Estimates, from a fitted model

For each compound: ML-estimated modulus of rigidity [GPa]; ML-estimated atomic volume [Å³]; ML-estimated formation energy [eV atom⁻¹]
Na$_{4}$Eu$_{3}$Al$_{3}$I$_{2}$O$_{10}$ = 33.9 16.1 -2.83
CaNi$_{2}$Sn$_{2}$ = 27.0 19.8 -0.46
Ce$_{0.93}$Nd$_{0.07}$O$_{1.925}$ = 81 13.5 -3.81
Li$_{0.8}$Na$_{0.2}$F = 40.9 9.2 -3.16
YbTaMn = 40.6 19.7 -0.06
cubic Eu$_{0.9}$Ba$_{0.1}$O (Fm$\bar{3}$m) = 53 17.5 -3.13
TiGeO4 = 97 10.1 -2.60
CaY4Ti4B2O18 = 71 11.5 -3.46
Rb$_{3}$GdCu$_{2}$Br$_{3}$Cl$_{7}$ = 7.8 29 -1.76
CuIrNi = 86 12.4 0.02
Mn$_{2}$BiH$_{3}$O$_{5}$ = 27.8 11.3 -1.46
GeMn$_{5}$F$_{11}$C$_{3}$ = 23.9 13.0 -2.16
Li$_{2}$BeSnS$_{4}$ = 22.4 19.6 -1.09
magnesium germanium diarsenide = 27.4 24 -0.34
Ti$_{0.9}$Ga$_{0.1}$ = 51 17.2 -0.15
TiNiMo$_{0.021}$W$_{0.007}$O$_{3}$ = 86 10.0 -2.47